Output of a DFT surrogate for real and hypothetical materials.

ML-r2SCAN meta-GGA predicts that Cu2Au2Zn3 (space group R-3m, No. 166) has an opaque-surface solar absorptance α_sol of 18.1 %.

ML-r2SCAN meta-GGA predicts that LaPd2Co (space group R-3m, No. 166) has an opaque-surface solar absorptance α_sol of 43.7 %.

ML-r2SCAN meta-GGA predicts that CoMn3 (space group Pnma, No. 62) has an opaque-surface solar absorptance α_sol of 44.1 %.

ML-r2SCAN meta-GGA predicts that Fe7Si (space group Im-3m) has an opaque-surface solar absorptance α_sol of 38.3 %.

ML-r2SCAN+rVV10 gives In3BiSe (space group P21/m) an opaque-surface solar absorptance α_sol of 46.7 %.

ML-r2SCAN meta-GGA gives MgNb5Ir6Os2 (space group Pc) an opaque-surface solar absorptance α_sol of 40.3 %.

ML-r2SCAN meta-GGA gives Dy4FeIn (space group F-43m, No. 216) an opaque-surface solar absorptance α_sol of 42.9 %.

ML-r2SCAN meta-GGA predicts that La2Cu4AuPt3 (space group P-4m2, No. 115) has an opaque-surface solar absorptance α_sol of 41.3 %.

ML-r2SCAN+rVV10 predicts that Cd6SbCa3Se2 (space group C2/m) has an opaque-surface solar absorptance α_sol of 50.0 %.

ML-r2SCAN meta-GGA predicts that Sr5YGa6 (space group Cmmm, No. 65) has an opaque-surface solar absorptance α_sol of 35.2 %.

ML-r2SCAN meta-GGA predicts that Ba3Sr2Ag5P10 (space group Cm, No. 8) has an opaque-surface solar absorptance α_sol of 65.5 %.

ML-r2SCAN+rVV10 gives La6Ge2SeS3 (space group C2/m, No. 12) an opaque-surface solar absorptance α_sol of 63.8 %.